Estimates for ideal, clean interfaces

With surrogate r²SCAN+rVV10, we obtain for Fm-3m Au(110) on R-3 SbI3(10-11) (remark: this method failed a lab check: work of separation) an ideal work of separation of 0.87 J m⁻².
Calculations on Sc4C3(100) (I-43d) deposited on Rb2TeCl6(100) (Fm-3m) with surrogate r²SCAN+rVV10 yield an ideal work of separation of 0.87 J m⁻².
With surrogate r²SCAN+rVV10, we obtain for V(110) (Im-3m) deposited on Bi2GeO5(100) (Cmc21) (remark: this method failed a lab check: work of separation) an ideal work of separation of 4.59 J m⁻².
Calculations on Fd-3m YPt2(110) on Pnma ZrPtGe(100) with surrogate r²SCAN+rVV10 yield an ideal work of separation of 3.98 J m⁻².
With surrogate r²SCAN+rVV10, we obtain for MoGe2(100) (Pnma) deposited on Ti(10-11) (P63/mmc) an ideal work of separation of 4.03 J m⁻².
Calculations on Pm-3n V3Si(100) on P63/mmc Nb4AlC3(0001) with surrogate r²SCAN+rVV10 yield an ideal work of separation of 4.38 J m⁻².
Calculations on BN(0001) (layered boron nitride type) with a K(110) overlayer with surrogate r²SCAN+rVV10 (remark: this method failed its lab check) yield an ideal work of separation of 0.2 J m⁻².
Calculations on MnIr(110) (P4/mmm) deposited on BaSnO3(100) (Pm-3m) with surrogate r²SCAN+rVV10 (remark: this method failed a lab check: work of separation) yield an ideal work of separation of 2.38 J m⁻².
With surrogate r²SCAN+rVV10, we obtain for Mo3Ge(111) (Pm-3n) deposited on TlErS2(0001) (R-3m) (remark: this method failed a lab check: work of separation) an ideal work of separation of 1.4 J m⁻².
Calculations on LaYO3(001) (Pnma) deposited on B6As(10-11) (R-3m) with surrogate r²SCAN+rVV10 yield an ideal work of separation of 1.96 J m⁻².
Calculations on V2B3(111) (Cmcm) deposited on Ir(111) (Fm-3m) with surrogate r²SCAN+rVV10 yield an ideal work of separation of 4.57 J m⁻².
With surrogate r²SCAN+rVV10, we obtain for Pm-3m LaMg(110) on Fd-3m ZnAl2O4(111) (remark: this method failed a lab check: work of separation) an ideal work of separation of 3.02 J m⁻².